Surrogate-model predictions

Task: estimate the estimated r2SCAN+rVV10 result for MgCN$_2$(01$\bar{1}$2) [R$\bar{3}$m] with a TiSi$_2$(010) [Cmcm] overlayer (remark: this method failed a lab check: work of separation).
Answer: work of separation 1.05 J/m²

Q: What does estimated r2SCAN+rVV10 give for V(100) [Im$\bar{3}$m] with a ThRh$_3$(100) [Pm$\bar{3}$m] overlayer?
A: The work of separation is 7.14 J/m².

Q: What does estimated r2SCAN+rVV10 give for AgScO$_2$(01$\bar{1}$2) [R$\bar{3}$m] with a MgSiN$_2$(100) [Pna2$_1$] overlayer?
A: The work of separation is 1.79 J/m².

Q: What does estimated r2SCAN+rVV10 give for SrSi$_6$N$_8$(100) [Imm2] with a Nb(100) [Im$\bar{3}$m] overlayer (remark: this method failed a lab check: work of separation)?
A: The work of separation is 3.05 J/m².

Task: estimate the estimated r2SCAN+rVV10 result for the BeAl$_2$O$_4$(101) (olivine structure)–Pb(111) interface (remark: this method failed a lab check: a work of adhesion's change between two substrates).
Answer: work of separation 0.68 J/m²

Q: What does estimated r2SCAN+rVV10 give for CsPbBr$_3$(010) [Pnma] with an YAg(100) [Pm$\bar{3}$m] overlayer (remark: this method failed a lab check: work of separation)?
A: The work of separation is 1.78 J/m².

Q: What does estimated r2SCAN+rVV10 give for ThSe(100) [Fm$\bar{3}$m] with a Li(111) [Im$\bar{3}$m] overlayer?
A: The work of separation is 0.82 J/m².

Task: estimate the estimated r2SCAN+rVV10 result for the Sc-terminated ScB$_2$(11$\bar{2}$1) (aluminium diboride structure)–Sr(001) interface (remark: this method has passed no lab check, and failed one on pairs that react).
Answer: work of separation 1.22 J/m²

Q: What does estimated r2SCAN+rVV10 give for W(100) [Pm$\bar{3}$n] with a Ti(10$\bar{1}$1) [P6$_3$/mmc] overlayer?
A: The work of separation is 5.68 J/m².

Q: What does estimated r2SCAN+rVV10 give for YPO$_4$(100) [I4$_1$/amd] with an Ag$_3$Sn(001) [Pmmn] overlayer (remark: this method failed a lab check: work of separation)?
A: The work of separation is 0.55 J/m².

Task: estimate the estimated r2SCAN+rVV10 result for RbDyO$_2$(10$\bar{1}$4) [R$\bar{3}$m] with an Y$_2$BiO$_2$(103) [I4/mmm] overlayer (remark: this method failed a lab check: work of separation).
Answer: work of separation 0.94 J/m²

Q: What does estimated r2SCAN+rVV10 give for MgSb$_2$O$_6$(100) [P4$_2$/mnm] with a ZrC(100) [Fm$\bar{3}$m] overlayer (remark: this method failed a lab check: work of separation)?
A: The work of separation is 1.87 J/m².